Estimates for ideal, clean interfaces

[surrogate r²SCAN+rVV10] TmMg (110) (Pm-3m) covered by TiAlN2 (001) (P4/mmm) [rock salt (100)]: work of separation = 2.2 J/m²